Compound	Symmetry	Functional	Electron polaron mass [m_e]
HgBi2Se4	I-4	ML-r²SCAN	0.260